# Surrogate-model predictions for real and hypothetical materials

| Crystal | Space group | Case | Theory | Remark | Result |
|---|---|---|---|---|---|
| Ga(010) on CaF2(110) (fluorite structure) | - | - | ML-r2SCAN+rVV10 | this method failed a lab check | work of interfacial separation per unit area 0.4 J/m^2 |
| cubic CsH(100) on a monoclinic Ta2O5(110) substrate | - | - | ML-r2SCAN+rVV10 with HSE06 band edges | - | VBO (film − the substrate) 1.7 eV |
| Ge0.5625Si0.4375/Ge0.9375Si0.0625 heterojunction, coherently strained to (110)-oriented AlAs0.25P0.75 | - | - | ML-HSE06 + spin-orbit coupling | this method failed a lab check | CBO (second layer − the first layer) 0.0 eV |
| Na2TiO3 | Cc | (11-1) surface | ML-r2SCAN meta-GGA | - | ionization potential (IP) 5.0 eV |
| I-42d CuInSe2(101) on I4/mmm Pr2O2Te(101) | - | - | ML-r2SCAN+rVV10 | this method failed a lab check | interface separation energy 0.6 J/m^2 |
| monoclinic Pt3Si(10-1)/cubic Y2O3(110) stack | - | - | ML-r2SCAN+rVV10 | this method failed a lab check | interface separation energy 1.8 J/m^2 |
| LiGeS2 | P-1 | F on S's site | ML-HSE06 hybrid DFT | further charges may be stable | (0/-) defect level above the top of the valence band 1.6 eV |
| YBO3 | R-3c | (10-14) surface, from the bulk band edges | ML-HSE06 hybrid DFT | - | ionization potential (IP) 7.7 eV |
| KNbO3/BiLuO3 heterojunction, coherently strained to (001)-oriented KNbO3 | - | - | an ML model of a dielectric-dependent hybrid + spin-orbit coupling | this method failed a lab check | VBO (first layer − the second layer) -1.0 eV |
| Ba15B2Sb6O9 | Ima2 | at 300 K | ML-r2SCAN meta-GGA | - | lattice contribution to thermal conductivity in the isotopically pure limit 0.8 W/m·K |
| stack with a mixed oxide of indium (50%) and molybdenum (50%) between amorphous SiO2 and amorphous HfO2 | - | - | ML-r2SCAN meta-GGA | a learned potential made the glass; this method failed a lab check; the HfO2 is largely crystalline | V_t shift -0.20 V |
| BaLaTi3Ge6F29 | C2/m | - | ML-r2SCAN+U | - | effective hole mass 5 m₀ |
| layered hexagonal MgMoN2(10-12) on a tetragonal SnO2(100) substrate | - | - | ML-r2SCAN+rVV10 with HSE06 band edges | - | VBO (film − the substrate) 3.3 eV |
| amorphous ZnSnMgOx (Zn:Sn:Mg = 53:27:20) | - | - | ML-r2SCAN+rVV10 | a learned potential made the glass | energy of formation from the elements -1.9 eV/atom |
| orthorhombic Bi2TeO6(010) on a cubic InP(110) substrate | - | - | ML-r2SCAN+rVV10 with HSE06 band edges | - | VBO (film − the substrate) -1.7 eV |
| rock-salt CrTe | - | Te(i) migration, path: the easiest | ML-r2SCAN on a learned potential's paths | - | migration barrier 0.1 eV |